Estimates for ideal, clean interfaces

formula & method & remark & interfacial work of separation [J/m²] \\
\hline
I41/amd ScVO4(101) on P-3m1 La2O3(0001) & estimated r2SCAN+rVV10 & - & 1.43 \\
Fm-3m SrF$_{2}$ (111)/R-3m GeSb$_{2}$Te$_{4}$ (0001) junction & estimated r2SCAN+rVV10 & - & 0.27 \\
I-42d SiO$_{2}$ (101)/Pnma SrCaGe (100) junction & estimated r2SCAN+rVV10 & - & 2.17 \\
Fm-3m Pb (110)/P2/c YTaO$_{4}$ (001) junction & estimated r2SCAN+rVV10 & this method failed a lab check: work of separation & 0.43 \\